barium yttrium selenide (BaY$_{2}$Se$_{3}$) [P-3m1], neutral vacant selenium site, Se-rich
functional: ML-r2SCAN+rVV10
energy of formation: 4.78 eV

junction between AlP and AlGaP (Al fraction 0.5), strained to GaAs (110)
functional: ML-HSE06 + spin-orbit coupling
remark: this method failed a lab check
conduction band discontinuity ΔE$_{c}$ (positive if higher in Al$_{0.5}$Ga$_{0.5}$P): 0.23 eV

P2/c YTaO$_{4}$ (001)/Fm-3m Rb$_{2}$TeCl$_{6}$ (111) heterostructure
functional: ML-r2SCAN+rVV10 with HSE06 band edges
valence band discontinuity ΔE$_{v}$ (positive if higher in YTaO$_{4}$): -0.96 eV

Mn$_{8}$Ge$_{2}$B$_{3}$ [Pmmn]
functional: ML-DFT-r2SCAN
estimated energy band gap: 0.00 eV